ML-r²SCAN predicts that rhombohedral Zn3RuPt8 (space group R3m, rhombohedral) has an intrinsic resistivity at 300 K of 28 μΩ-cm.